Properties predicted by machine learning for known or invented materials

Formula; Space group; Theory; Predicted bandgap [eV]
AlKSe2; No. 15; ML-hybrid DFT (HSE06); 3.70
Pt2Ir6Cr3Al2Mn; No. 148; ML-hybrid DFT (HSE06); 0.00
Al2NiSiP4; No. 82; ML-hybrid DFT (HSE06); 0.37
InYBr6; No. 5; ML-hybrid DFT (HSE06); 3.75
ULiTlS3; No. 63; ML-hybrid DFT (HSE06); 2.33
YBi3Se6; P1; ML-hybrid DFT (HSE06); 1.45
CsKZr2Ag2S4O2; P21/m; ML-G₀W₀@HSE06 with spin-orbit coupling; 2.83
ZnCd2Te3O12; No. 162; ML-hybrid DFT (HSE06); 2.86
MgP2N4; No. 91; ML-HSEsol; 5.04
Ga3LuO6; No. 33; ML-hybrid DFT (HSE06); 4.69
NaBa3Si2N5; C2/c; ML-DD-r2SCANH; 3.27
Zn4Re3TcO12F12; P-1; ML-hybrid DFT (HSE06); 3.59
Mg2K2Si2O7; No. 111; ML-hybrid DFT (HSE06); 6.06
Mo2MnLu3KO12; No. 5; ML-hybrid DFT (HSE06); 2.42
Ag4In3Rb3S8; No. 1; ML-evGW0; 2.65
BiTeF5; No. 15; ML-hybrid DFT (HSE06); 4.24
Ga3Se; P4/mmm; ML-hybrid DFT (HSE06); 0.00
ordered Rb0.25Na0.75CaCl3; No. 204; ML-hybrid DFT (HSE06); 6.75
SrSi6S8; No. 44; ML-hybrid DFT (HSE06); 2.29
Ca2AlTiO5; Cc; ML-hybrid DFT (HSE06); 2.10
Ag2CaS2; No. 141; ML-DD-r2SCANH with spin-orbit coupling; 3.07
AuBiSrSe3; No. 11; ML-hybrid DFT (HSE06); 0.80
Sn3RhSr3; No. 12; ML-hybrid DFT (HSE06); 0.00
Ti7AlMg4O16; No. 152; ML-hybrid DFT (HSE06); 1.76
PdSn2K2O4; No. 84; ML-hybrid DFT (HSE06); 2.04
Sn2MnSr4Se8; No. 33; ML-hybrid DFT (HSE06); 2.06
Rb3AlP2; Ibam; ML-DD-r2SCANH with spin-orbit coupling; 1.94
PbAg4BaGe2S8; No. 5; ML-hybrid DFT (HSE06); 1.58
C3H4Cl2N4O4; No. 9; ML-hybrid DFT (HSE06); 3.61
Re2PdCo4; No. 176; ML-hybrid DFT (HSE06); 0.00
ZrF4; No. 29; ML-hybrid DFT (HSE06); 7.68
Hg8W3Se7S8; Cmcm; ML-hybrid DFT (HSE06); 1.38